compound, theory, ideal work of separation (unrelaxed) [J/m2]
aluminum (110)–1L WSSe (Se side down) interface, ML-r2SCAN+rVV10, 0.48
titanium diselenide–1L gallium(II) sulfide interface, ML-r2SCAN+rVV10, 0.25
monolayer BiOBr on Cu3Au(111), ML-r2SCAN+rVV10, 0.41
monolayer MoTe2 on Pd(100), ML-r2SCAN+rVV10, 1.71